Estimates for ideal, clean interfaces

ML-predicted r2SCAN+rVV10 run on rhombohedral SrCN₂ (011̄2)/orthorhombic Si₂CN₄ (100) interface finished: work of separation = 0.9 J/m2
ML-predicted r2SCAN+rVV10 run on cubic Mo₃Ga (100)/trigonal HfTe₂ (0001) interface finished: work of separation = 1.7 J/m2
ML-predicted r2SCAN+rVV10 run on Pm-3m TaIr3(111) on P3121 GaAsO4(0001) (remark: this method failed a lab check: work of separation) finished: work of separation = 2.2 J/m2
ML-predicted r2SCAN+rVV10 run on hexagonal Hf (0001)/rhombohedral Sb₂Te₃ (0001) interface (remark: this method failed a lab check: work of separation) finished: work of separation = 1.8 J/m2